Machine-learning estimates, not calculations

Task: estimate the ML-r2SCAN+rVV10 result for Pm-3m Ti3InN(100) on Fm-3m TaC(100).
Answer: work of separation 3 J/m²

Task: estimate the ML-r2SCAN+rVV10 result for a B2 NdCd (100)/orthorhombic dinickel silicide (001) junction.
Answer: work of separation 3.6 J/m²

Task: estimate the ML-r2SCAN+rVV10 result for P-6m2 WC(11-20) on Fm-3m SrF2(111) (remark: this method failed a lab check: work of separation).
Answer: work of separation 0.7 J/m²

Q: What does ML-r2SCAN+rVV10 give for Pm-3m HoMg(100) on P213 RhSi(110)?
A: The work of separation is 3.3 J/m².

Task: estimate the ML-r2SCAN+rVV10 result for an orthorhombic Nb3B4 (001)/orthorhombic Zr2Se (100) junction.
Answer: work of separation 2.7 J/m²

Q: What does ML-r2SCAN+rVV10 give for P6/mmm ThIr5(11-21) on P63/m AcCl3(10-10) (remark: this method failed a lab check: work of separation)?
A: The work of separation is 0.7 J/m².

Q: What does ML-r2SCAN+rVV10 give for a tetragonal barium peroxide (001)/hexagonal beryllium oxide (10-10) junction?
A: The work of separation is 0.5 J/m².

Task: estimate the ML-r2SCAN+rVV10 result for a body-centered cubic niobium (110)/A15 trichromium silicide (110) junction.
Answer: work of separation 5.3 J/m²

Q: What does ML-r2SCAN+rVV10 give for a trigonal BaMg2P2 (10-11)/matlockite-type barium hydride chloride (101) junction?
A: The work of separation is 0.7 J/m².

Task: estimate the ML-r2SCAN+rVV10 result for a hexagonal samarium (0001)/cubic Sc3InN (110) junction.
Answer: work of separation 1.9 J/m²

Task: estimate the ML-r2SCAN+rVV10 result for I-42m Cu2WS4(001) on Fm-3m YN(100).
Answer: work of separation 0.5 J/m²

Task: estimate the ML-r2SCAN+rVV10 result for a trigonal Zr5Te6 (10-11)/rhombohedral alumina (01-12) junction (remark: this method failed a lab check: work of separation).
Answer: work of separation 0.6 J/m²